Machine-learning estimates, not calculations

Calculations on Re migration by the vacancy mechanism in ZnTe (F-43m) (zinc-blende, on Zn's site, paired with a vacancy of Zn, charge -1) with surrogate r2SCAN meta-GGA yield a migration barrier of 1.81 eV.